Estimated by a model fitted to DFT

{"formula": "Sr4P2O(110) grown on Rb2P3(111)", "xc": "ML-estimated r2SCAN+rVV10", "work of separation [J m⁻²]": 0.54}
{"formula": "Co2MnSi(111) grown on PbTi3O7(101)", "xc": "ML-estimated r2SCAN+rVV10", "remark": "this method failed a lab check: work of separation", "work of separation [J m⁻²]": 1.7}
{"formula": "P-3m1 Ge2As2Te5(0001) on I4/mmm Pr2O2Te(101)", "xc": "ML-estimated r2SCAN+rVV10", "work of separation [J m⁻²]": 0.45}
{"formula": "NiSi(001) grown on NbAs(103)", "xc": "ML-estimated r2SCAN+rVV10", "work of separation [J m⁻²]": 2.47}
{"formula": "Pnma PbCl2(001) on Fm-3m KCl(100)", "xc": "ML-estimated r2SCAN+rVV10", "work of separation [J m⁻²]": 0.27}
{"formula": "CoGe2(110) grown on ZnSiAs2(101)", "xc": "ML-estimated r2SCAN+rVV10", "remark": "this method failed a lab check: work of separation", "work of separation [J m⁻²]": 1.54}
{"formula": "TiSi2(010) [Fddd] grown on AuSn(0001)", "xc": "ML-estimated r2SCAN+rVV10", "work of separation [J m⁻²]": 2.48}
{"formula": "Ta5N6(0001) grown on fcc Co(100)", "xc": "ML-estimated r2SCAN+rVV10", "work of separation [J m⁻²]": 2.78}